Estimates from a network trained on simulations for known or invented materials

CeAsTe (P4/nmm), As and Te on each other's sites, charge: 0 by ML-r²SCAN+rVV10 -> formation energy of a close antisite pair 1.24 eV
Pt(111)/Sc₂S₃(001) by ML-r²SCAN+rVV10 with HSE06 band edges (remark: this method failed a lab check) -> Schottky barrier to the conduction band 0.50 eV
CdO(100)/AgCu₂PS₄(010) junction by ML-r²SCAN+rVV10 (remark: this method failed a lab check) -> work of separation 0.62 J/m²
Ba₄Hf₉(110) surface (No. 87) by ML-r²SCAN -> work function Φ 2.31 eV
BaC₅₃(110) surface (No. 216) by ML-r²SCAN -> specific surface energy 3.29 J/m²
Mo₁₅Ca₈SbO₃₂ (No. 5) by ML-r²SCAN+U -> formation energy from the elements -2.33 eV atom⁻¹
Ni₁₅Fe₈Zn₄Mn₃ (No. 47) by ML-r²SCAN -> ħω_p 5.14 eV
As₂Te₃ (No. 12), point defect Sn_As by ML-HSE (remark: further charges may be stable) -> acceptor ionization energy (0/-1) 0.41 eV